Formula & Symmetry & System & Method & Remark & Result \\
\hline
ErZnAsO & R-3m & - & ML-DFT (r2SCAN) & - & modulus of rigidity 54 GPa \\
In0.125Ga0.875As0.1875P0.8125/In0.375Al0.1875Ga0.4375As on GaAs(001) & - & - & ML-HSE06 + spin-orbit coupling & this method failed a lab check & valence band offset of the first layer with respect to the second layer -0.30 eV \\
monolayer Bi2Se3 on Al(110) & - & - & ML-r²SCAN+rVV10 with HSE06 band edges & this method failed a lab check & n-type Schottky barrier -0.85 eV \\
BaMg$_5$O$_6$ & C2/m & - & ML-hybrid DFT (HSE06) & - & electronic dielectric constant 3.31 \\
FrK$_2$Yb(PO$_4$)$_2$ & P$\bar{3}$m1 & - & ML-r²SCAN and r²SCAN+rVV10 & - & static dielectric constant 8.6 \\
Ba2Zr3InSe6S3 & P-3m1 & - & ML-evGW0 & - & predicted energy gap 0.58 eV \\
Rb$_2$LaOsO$_6$ (331) surface & Fm$\bar{3}$m & - & ML-DFT (r2SCAN) & - & surface formation energy 0.72 J/m^2 \\
Zn2(SO3)(SO4) & P-1 & - & ML-r²SCAN and HSE06 & - & static dielectric constant 7.9 \\
NiSi (100) surface & P2$_1$3 & - & ML-BEEF-vdW, on RPBE's structures & - & E$_{ads}$(Cl) from BEEF-vdW -0.92 eV \\
CaZn$_2$Sb$_2$ & P$\bar{3}$m1 & Zn self-interstitial, at the allowed chemical potentials that minimize its formation energy & ML-r²SCAN+rVV10 with HSE06 band edges & further charges may be stable & defect formation energy with E$_F$ halfway between the VBM and CBM 1.57 eV \\
Al9Sb5Te2Se4 & Pmm2 & - & ML-r²SCAN and r²SCAN+rVV10 & - & static dielectric constant 9.8 \\
Sr$_3$CuGa$_{10}$ & Pm & - & ML-DFT (r2SCAN) & - & enthalpy of formation -0.43 eV per atom \\
Ag(001)/quartz-type SiO$_2$(0001) & - & - & ML-r²SCAN+rVV10 with HSE06 band edges & - & n-type Schottky barrier 1.93 eV \\
ScRhSi$_2$ (010) surface & Pnma & - & ML-r²SCAN+rVV10 & - & surface formation energy 2.05 J/m^2 \\
Cu$_3$Al(001) [Pmmn]/AlInP$_2$(001) [P$\bar{4}$m2] [zincblende (100)] stack & - & - & ML-r²SCAN+rVV10 with HSE06 band edges & this method failed a lab check & n-type Schottky barrier 1.21 eV \\
Pr$_4$YNbAl$_6$Co$_{29}$ & Cmce & - & ML-DFT (r2SCAN) & - & ħω_p 2.27 eV \\